Neural-network predictions (not simulated directly):

[ML-r2SCAN+rVV10] amorphous Ge38Sb17Te45 (remark: a learned potential made the glass): formation energy = 0.08 eV/atom
[ML-r2SCAN+rVV10] non-crystalline Se0.58Zn0.42 (remark: a learned potential made the glass): formation energy = -0.60 eV/atom
[ML-r2SCAN+rVV10] non-crystalline Se-Nb (25 at.% Nb, balance Se) (remark: a learned potential made the glass): formation energy = -0.52 eV/atom
[ML-r2SCAN+rVV10] non-crystalline Zr0.54Ta0.37Ba0.09O2.1 (remark: a learned potential made the glass): formation energy = -3.41 eV/atom
[ML-DFT (r2SCAN)] a-W0.68Bi0.32 (remark: a learned potential made the glass): formation energy = 0.53 eV/atom
[ML-r2SCAN+rVV10] amorphous La62Al31Ni7 oxide (remark: a learned potential made the glass): formation energy = -3.48 eV/atom
[ML-r2SCAN+rVV10] non-crystalline S0.48As0.31Se0.21 (remark: a learned potential made the glass): formation energy = -0.01 eV/atom
[ML-r2SCAN+rVV10] non-crystalline Zr0.46Hf0.37Sc0.17O1.92 (remark: a learned potential made the glass): formation energy = -3.72 eV/atom
[ML-DFT (r2SCAN)] a-Fe0.66Al0.19B0.15 (remark: a learned potential made the glass): formation energy = -0.03 eV/atom
[ML-r2SCAN+rVV10] amorphous As22Sb29Te49 (remark: a learned potential made the glass): formation energy = 0.06 eV/atom
[ML-r2SCAN+rVV10] amorphous P65Hf17Ca12Ta6 oxide (remark: a learned potential made the glass): formation energy = -2.78 eV/atom
[ML-DFT (r2SCAN)] a-Fe0.82Co0.1Hf0.08 (remark: a learned potential made the glass): formation energy = 0.07 eV/atom